Estimated by a model fitted to DFT

Within surrogate r2SCAN+rVV10, the Nb3B2(110)/CaBr2(110) interface (remark: this method failed a lab check: work of separation) is found to have a work of separation of 0.74 J/m².

Within surrogate r2SCAN+rVV10, Ce(001)/ZnO(11−20) (remark: this method failed a lab check: a work of adhesion's change between two substrates) is found to have a work of separation of 2.42 J/m².

Within surrogate r2SCAN+rVV10, K(110)/N-terminated Ti3AlN(111) (remark: this method has passed no lab check, and failed one on pairs that react) is found to have a work of separation of 1.08 J/m².

the PdTe(10-10)/LaScO3(100) interface was studied in surrogate r2SCAN+rVV10 (remark: this method failed a lab check: work of separation), where its work of separation equals 0.71 J/m².

the Ru(10-10)/CaSnF6(11-20) interface was studied in surrogate r2SCAN+rVV10 (remark: this method failed a lab check: work of separation), where its work of separation equals 0.77 J/m².

the TaNi3(001)/Pt2Te3(0001) interface was studied in surrogate r2SCAN+rVV10, where its work of separation equals 1.81 J/m².

Within surrogate r2SCAN+rVV10, the YAg(110)/CaAg(010) interface is found to have a work of separation of 1.41 J/m².

Within surrogate r2SCAN+rVV10, the YbSi2(11-20)/TiSi2(001) [Fddd] interface is found to have a work of separation of 2.2 J/m².